Surrogate-model predictions

According to ML-estimated HSE06 hybrid DFT, the (V_Hf–Cu_i) defect complex in monoclinic HfO2 (remark: shallow levels aren't counted) has a (2-/3-) CTL above the VBM of 3.59 eV.
According to estimated HSE06 hybrid DFT, the (Ca_Al–O_i) defect complex in alpha-Al2O3 has a pairing energy (Ca_Al^{•} + O_i^{•} → (Ca_Al-O_i)^{••}, positive if bound) of 0.97 eV.